V2AlN in R-3m | ML-r2SCAN | slope of ln(magnetic moment) vs. ln(volume): 4.40
NbTc2Fe3 in P4/mmm, no. 123 | ML-r2SCAN | slope of ln(magnetic moment) vs. ln(volume): 1.49
YVMnSi2 in I-4m2, no. 119 | ML-r2SCAN | slope of ln(magnetic moment) vs. ln(volume): 1.60
SrCoAsO6 in P312, no. 149 | ML-r2SCAN+U | slope of ln(magnetic moment) vs. ln(volume): 0.48
SrGd2VRhO8 in P1, no. 1 | ML-r2SCAN | slope of ln(magnetic moment) vs. ln(volume): -0.01
CaCrF4 in Cmc21 | ML-r2SCAN+U | slope of ln(magnetic moment) vs. ln(volume): 0.02
Ca6Mn10V4CoRu3 in Pmm2, no. 25 | ML-r2SCAN | slope of ln(magnetic moment) vs. ln(volume): 0.72
Mg24Sc3Ti3Ir2 in P4/mmm | ML-r2SCAN | slope of ln(magnetic moment) vs. ln(volume): 1.49